Q: What does ML-r2SCAN with HSE06 band edges give for NbRh3 on AlGaAs2(110) (remark: this method failed a lab check)?
A: The n-type SBH is 0.8 eV.